Estimates, from a fitted model

Columns: ML-estimated highest Raman-active frequency [cm⁻¹]; ML-estimated room-temperature thermal conductivity [W/(cm K)]; ML-estimated heat of formation [eV atom⁻¹]; ML-estimated rigidity modulus [GPa]; ML-estimated atomic volume [Å³]
Ce5Si3 is 279, 0.0150, -0.72, 29.2, 26.7
LaAl3(BO3)4 (R32) is 1362, 0.068, -3.19, 76, 9.24
PCl5 is 608, 0.0123, -0.75, 4.45, 28.0
TaSe1.5Te0.5 is 270, 0.053, -0.79, 25.6, 23.0
In4C3 is 600, 0.099, 0.56, 53, 17.01
V5RbO8 is 692, 0.0426, -2.51, 71, 10.98
GaCuP2S6 is 578, 0.0234, -0.48, 16.6, 20.3
GdZnO3 is 612, 0.0375, -2.73, 61, 12.14
NdKBr4 is 178, 0.0070, -2.17, 7.9, 34.0
hexagonal CoSiN2 (P63/mmc) is 956, 0.289, -0.57, 122, 9.88
MoPr4Ca2O11 is 741, 0.0164, -3.31, 56, 14.41
Si0.9Y0.1O1.972H0.016 is 1244, 0.0406, -3.19, 46.8, 13.15
HoTa0.6Nb0.4O4 is 826, 0.0238, -3.53, 75, 12.22
Dy2Se3 is 210, 0.0148, -2.10, 32.8, 25.4
ScIC is 1405, 0.123, -0.90, 21.7, 21.7
K3As2FeO8 is 917, 0.0234, -1.83, 23.7, 15.14